{"compound": "crystalline RuW/HfO2 interface, interfacial oxygen 2 nm⁻²", "method": "ML-r2SCAN", "remark": "a learned potential made the glass", "unrelaxed Wad [J m⁻²]": 2.72}
{"compound": "largely disordered Ta3Sr/Al2O3 interface, interfacial oxygen 4.5 nm⁻²", "method": "ML-r2SCAN", "remark": "a learned potential made the glass", "unrelaxed Wad [J m⁻²]": 2.72}
{"compound": "crystalline Zr3AgC4 on amorphous HfO2 with 7 O/nm² between them", "method": "ML-r2SCAN", "remark": "a learned potential made the glass", "unrelaxed Wad [J m⁻²]": 2.68}
{"compound": "largely disordered IrTi/Al2O3 interface", "method": "ML-r2SCAN", "remark": "a learned potential made the glass", "unrelaxed Wad [J m⁻²]": 3.75}
{"compound": "Ru3Rh/Al2O3 interface", "method": "ML-r2SCAN", "remark": "a learned potential made the glass", "unrelaxed Wad [J m⁻²]": 1.54}
{"compound": "Sb3Y/HfO2 interface", "method": "ML-r2SCAN", "remark": "a learned potential made the glass", "unrelaxed Wad [J m⁻²]": 1.45}
{"compound": "crystalline Hf3TiC4/HfO2 interface, interfacial oxygen 2 nm⁻²", "method": "ML-r2SCAN", "remark": "a learned potential made the glass", "unrelaxed Wad [J m⁻²]": 3.92}
{"compound": "Y3Bi/SiO2 interface", "method": "ML-r2SCAN", "remark": "a learned potential made the glass", "unrelaxed Wad [J m⁻²]": 2.29}